Predictions of a model fitted to DFT:

ML-r²SCAN+rVV10 predicts that the P-4m2 Si3Ge(112) [diamond structure (110)]/P-3m1 TiS2(0001) interface has an interface dipole of -1.12 eV.

ML-r²SCAN+rVV10 predicts that the R-3m AgScO2(0001)/Fm-3m SnTe(110) interface has an interface dipole of -1.20 eV.

ML-r²SCAN+rVV10 gives the F-43m SiGe(110)/Fd-3m ZnGa2O4(100) interface an interface dipole of -0.32 eV.

ML-r²SCAN+rVV10 predicts that P-4m2 CdZnTe2(100) [zincblende (110)] on F-43m AlSb(110) has an interface dipole of -0.12 eV.

ML-r²SCAN+rVV10 gives P21/m ZrTe3(001) on P3221 SiO2(10-11), fit 2 an interface dipole of -1.93 eV.

ML-r²SCAN+rVV10 predicts that Pm-3m YPt3(111) on Fd-3m Gd2Sn2O7(110) has an interface dipole of 0.30 eV.

ML-r²SCAN+rVV10 gives P-3m1 Zr5Te6(10-10) on R-3c Al2O3(0001) an interface dipole of 0.21 eV.

ML-r²SCAN+rVV10 gives Pm-3m LaSn3(100) on P-421m BaSe3(100) an interface dipole of -1.30 eV.

ML-r²SCAN+rVV10 gives the P-3m1 CaMg2As2(0001)/C2/c Nb2O5(111) interface an interface dipole of -0.84 eV.

ML-r²SCAN+rVV10 gives the Pm-3m HoHg(110)/Pm-3m PbTiO3(110) interface an interface dipole of 0.19 eV.

ML-r²SCAN+rVV10 predicts that the Fm-3m Na2S(111)/P-6m2 GaSe(0001) interface has an interface dipole of -0.33 eV.

ML-r²SCAN+rVV10 predicts that the Fm-3m MgS(100)/F-43m InP(100) interface, lattice match 2 has an interface dipole of -0.68 eV.

ML-r²SCAN+rVV10 gives the C2/m MnPS3(001)/Fm-3m CaO(100) interface an interface dipole of 0.17 eV.

ML-r²SCAN+rVV10 gives the Pnnm FeSe2(010)/Immm CsS(011) interface an interface dipole of 2.06 eV.

ML-r²SCAN+rVV10 predicts that the Fm-3m Al(110)/Pnma AlO2H(100) interface has an interface dipole of 1.23 eV.

ML-r²SCAN+rVV10 gives the P-42m AgIn5Se8(001)/F-43m GaAs(100) interface an interface dipole of -0.46 eV.

ML-r²SCAN+rVV10 gives the Pnma BiCuS2(001)/P4_2/nmc ZrO2(001) interface an interface dipole of -0.05 eV.

ML-r²SCAN+rVV10 gives the Fm-3m Ag(111)/P4/nmm Bi2OS2(001) interface an interface dipole of 0.38 eV.

ML-r²SCAN+rVV10 gives I4/m Ga2Te5(100) on I-42d AgGaTe2(101) an interface dipole of 0.03 eV.

ML-r²SCAN+rVV10 gives the P4_2/mnm TiO2(100)/Pm-3m UO3(110) interface an interface dipole of 0.48 eV.

ML-r²SCAN+rVV10 gives the Pnma Ca3AsN(110)/C2/m Ga2O3(100) interface, lattice match 2 an interface dipole of -1.69 eV.

ML-r²SCAN+rVV10 predicts that the P-3m1 MgBe2N2(0001)/Cc Cu2SiS3(010) interface, lattice match 2 has an interface dipole of -1.39 eV.

ML-r²SCAN+rVV10 gives the P4_2/mnm Ti2N(210)/R-3 Ba2BiSbO6(11-20) interface an interface dipole of 0.35 eV.

ML-r²SCAN+rVV10 gives the P-6m2 TaN(10-10)/Pnma MoO3(100) interface an interface dipole of -0.84 eV.

ML-r²SCAN+rVV10 gives the Fm-3m KCl(100)/Fm-3m CrN(100) interface an interface dipole of -1.26 eV.

ML-r²SCAN+rVV10 predicts that the R3m ZrCl2(0001)/P4_2/mnm MnO2(100) interface has an interface dipole of -2.79 eV.

ML-r²SCAN+rVV10 predicts that the Pnma LaYO3(001)/Fm-3m SrF2(110) interface has an interface dipole of 1.25 eV.

ML-r²SCAN+rVV10 predicts that the P4/nmm AgLaOS(001)/Fm-3m CdF2(110) interface has an interface dipole of -0.08 eV.

ML-r²SCAN+rVV10 predicts that the I4_1/amd TiO2(112)/P6_3/m Si3N4(0001) interface has an interface dipole of -0.59 eV.

ML-r²SCAN+rVV10 gives the I4_1/amd Sn(100)/Pnma SrSnO3(001) interface an interface dipole of -0.05 eV.

ML-r²SCAN+rVV10 gives the Fm-3m RbF(100)/Fm-3m CaF2(110) interface, lattice match 2 an interface dipole of -1.04 eV.

ML-r²SCAN+rVV10 gives R-3c NaNO3(11-20) on I4mm Pb2ZrTiO6(110) [perovskite (100)] an interface dipole of -0.26 eV.